InSb (space group P6₃mc), Sn_Sb / ML-DFT-HSE06 (remark: further charges may be stable) / (0/1−) charge transition level above the VBM 0.03 eV
Ti(0001) on LiNbO3(11−20) (lithium niobate structure) / ML-r2SCAN+rVV10 with HSE06 band edges / n-type barrier height 0.69 eV